Predictions of a model fitted to DFT for real and hypothetical materials:

1. Cd4Ta2O9 (space group P1, No. 1): ML-DFT (r2SCAN) cohesive energy 5.15 eV/atom
2. Ni3Tb2O5Cl2 (space group I4/mmm, No. 139): ML-r²SCAN shifted to the HSE06 gap efficiency of an ideal solar cell 0.5 μm thick by direct absorption 0.0 %
3. CsRb2CdBr5 (space group I4/mcm): ML-DFT (r2SCAN) r2SCAN gap without the coupling 3.50 eV
4. CaPt2Mg4 (space group I4/mmm, No. 139): ML-DFT (r2SCAN) width of hyperbolic range 0.000 eV